Estimates for ideal, clean interfaces

Crystal  Functional  Remark  Result
hcp osmium (10$\bar{1}$1) with a cubic ruthenium aluminide (111) overlayer  ML-r²SCAN+rVV10  -  separation work 5.2 J/m²
vanadium (110) bonded to nickel germanide (210)  ML-r²SCAN+rVV10  this method has passed no lab check, and failed one on pairs that react  ideal work of separation (W$_{sep}$) 3.8 J/m²
tetragonal Ag$_{2}$BaGeS$_{4}$ (100) with a fcc copper (100) overlayer  ML-r²SCAN+rVV10  this method failed a lab check: work of separation  separation work 1.3 J/m²
orthorhombic Cu$_{2}$SnTe$_{3}$ (010) with a tetragonal Mo$_{3}$B$_{2}$ (201) overlayer  ML-r²SCAN+rVV10  -  separation work 2.2 J/m²
cubic indium phosphide (100) with an orthorhombic PtGeSe (100) overlayer  ML-r²SCAN+rVV10  -  separation work 1.8 J/m²
I4/mcm CsN3(110) on I4/mmm Th2N2Te(101)  ML-r²SCAN+rVV10  -  separation work 0.6 J/m²
silica (100) [P4$_{1}$2$_{1}$2] with a cubic lead titanate (110) overlayer  ML-r²SCAN+rVV10  -  separation work 2.8 J/m²
tetragonal magnesium silicon arsenide (101) with a fcc actinium (110) overlayer  ML-r²SCAN+rVV10  this method failed a lab check: work of separation  separation work 1.9 J/m²
R-3c LaAlO3(11-20) on Fm-3m SrS(100)  ML-r²SCAN+rVV10  -  separation work 0.6 J/m²
cubic PdCu$_{3}$ (110) with an orthorhombic Zr$_{3}$AlN (021) overlayer  ML-r²SCAN+rVV10  -  separation work 4 J/m²
L12 CuAu$_{3}$ (110) with a CsCl-type NdCd (100) overlayer  ML-r²SCAN+rVV10  -  separation work 3.3 J/m²
fcc aluminum (111) with a cubic cobalt monosilicide (111) overlayer  ML-r²SCAN+rVV10  -  separation work 3.6 J/m²
rhombohedral calcium hexafluoroplatinate (01$\bar{1}$2) with a rhombohedral RbErO$_{2}$ (0001) overlayer  ML-r²SCAN+rVV10  -  separation work 0.9 J/m²
cubic indium phosphide (110) with a rhombohedral Zr$_{3}$O (10$\bar{1}$1) overlayer  ML-r²SCAN+rVV10  this method failed a lab check: work of separation  separation work 2.5 J/m²
Pt(111) on TaN-ended TaN(0001) (ε-TaN structure)  ML-r²SCAN+rVV10  this method has passed no lab check, and failed one on pairs that react  ideal work of separation (W$_{sep}$) 2.6 J/m²
cubic magnesium stannide (111) with a hexagonal cobalt (0001) overlayer  ML-r²SCAN+rVV10  this method failed a lab check: work of separation  separation work 1.8 J/m²
rhombohedral LiPb (11$\bar{2}$0) with a tetragonal zirconium trialuminide (101) overlayer  ML-r²SCAN+rVV10  -  separation work 1.5 J/m²
cubic carbon (100) with a L21 Co$_{2}$FeAl (100) overlayer  ML-r²SCAN+rVV10  this method failed a lab check: work of separation  separation work 5.8 J/m²
monoclinic zirconium tritelluride (001) with a hexagonal tantalum disilicide (0001) overlayer  ML-r²SCAN+rVV10  -  separation work 1.4 J/m²
orthorhombic germanium selenide (100) with a L12 NbRh$_{3}$ (100) overlayer  ML-r²SCAN+rVV10  this method failed a lab check: work of separation  separation work 2.4 J/m²
Pm-3m Ni3Si(111) on Pm-3m Ti3AlC(100)  ML-r²SCAN+rVV10  -  separation work 3.8 J/m²
zirconium (0001) bonded to TiSi-terminated pentatitanium trisilicide (10$\bar{1}$1)  ML-r²SCAN+rVV10  this method has passed no lab check, and failed one on pairs that react  ideal work of separation (W$_{sep}$) 3.5 J/m²
fcc platinum (111) with a hexagonal molybdenum monocarbide (10$\bar{1}$1) overlayer  ML-r²SCAN+rVV10  -  separation work 4.3 J/m²
rhombohedral magnesium titanate (0001) with a cubic LuRh$_{2}$ (111) overlayer  ML-r²SCAN+rVV10  this method failed a lab check: work of separation  separation work 2.9 J/m²
fcc copper (110) with a β′-NbRu (101) overlayer  ML-r²SCAN+rVV10  -  separation work 3.8 J/m²
hexagonal PtSb (10$\bar{1}$0) with a rhombohedral PdCoO$_{2}$ (01$\bar{1}$2) overlayer  ML-r²SCAN+rVV10  -  separation work 1.1 J/m²
molybdenum (110) bonded to Sn-terminated strontium stannate (010)  ML-r²SCAN+rVV10  this method failed a lab check: a work of adhesion's change between two substrates  ideal work of separation (W$_{sep}$) 3 J/m²
cubic cobalt aluminide (110) with a tetragonal Mo$_{3}$B$_{2}$ (100) overlayer  ML-r²SCAN+rVV10  -  separation work 4.3 J/m²
osmium (0001) bonded to osmium diboride (210)  ML-r²SCAN+rVV10  this method has passed no lab check, and failed one on pairs that react  ideal work of separation (W$_{sep}$) 4.2 J/m²
orthorhombic tin monosulfide (100) with an orthorhombic ZrPtGe (001) overlayer  ML-r²SCAN+rVV10  this method failed a lab check: work of separation  separation work 1.2 J/m²
I4/mmm TaNi2(112) on Ccce AuSn4(010)  ML-r²SCAN+rVV10  -  separation work 2.8 J/m²
antifluorite dirhodium phosphide (110) with a tetragonal tungsten disilicide (110) overlayer  ML-r²SCAN+rVV10  -  separation work 3.9 J/m²